Machine-learning estimates, not calculations

Q: What does ML-r2SCAN+rVV10 give for Pm-3m ThTe(100) on Fm-3m TmN(100) (remark: this method failed a lab check: work of separation)?
A: The work of separation is 2.36 J m-2.

Q: What does ML-r2SCAN+rVV10 give for B2 ThTe (100) with a cubic MgAu (110) overlayer?
A: The work of separation is 2.48 J m-2.

Task: estimate the ML-r2SCAN+rVV10 result for tetragonal Hf$_{3}$Ge$_{2}$ (100) with a hexagonal Dy (10$\bar{1}$0) overlayer.
Answer: work of separation 2.77 J m-2

Q: What does ML-r2SCAN+rVV10 give for hexagonal Dy (0001) with a FeSi-type PdGa (111) overlayer?
A: The work of separation is 3.51 J m-2.

Q: What does ML-r2SCAN+rVV10 give for pyrochlore La$_{2}$Sn$_{2}$O$_{7}$ (100) with a cubic CaO (100) overlayer?
A: The work of separation is 1.21 J m-2.

Q: What does ML-r2SCAN+rVV10 give for cubic ScS (100) with a cubic ZrN (100) overlayer?
A: The work of separation is 1 J m-2.

Task: estimate the ML-r2SCAN+rVV10 result for zircon TbVO$_{4}$ (110) with a body-centered cubic Li (100) overlayer (remark: this method failed a lab check: work of separation).
Answer: work of separation 1.75 J m-2

Task: estimate the ML-r2SCAN+rVV10 result for tetragonal CuGaTe$_{2}$ (110) with an orthorhombic AgCuS (010) overlayer.
Answer: work of separation 0.42 J m-2

Task: estimate the ML-r2SCAN+rVV10 result for cubic CoAl (110) with a tetragonal ZrAl$_{3}$ (101) overlayer.
Answer: work of separation 3.15 J m-2

Q: What does ML-r2SCAN+rVV10 give for MAX-phase Zr$_{2}$InN (0001) with a hexagonal Sm (0001) overlayer?
A: The work of separation is 2.84 J m-2.

Q: What does ML-r2SCAN+rVV10 give for Pd (111) on top of In$_{2}$O$_{3}$ (01$\bar{1}$2) (corundum structure) (remark: this method failed a lab check: a work of adhesion's change between two substrates)?
A: The work of separation is 1.8 J m-2.

Task: estimate the ML-r2SCAN+rVV10 result for tetragonal ZnSnP$_{2}$ (110) with a cubic AlP (110) overlayer.
Answer: work of separation 2.07 J m-2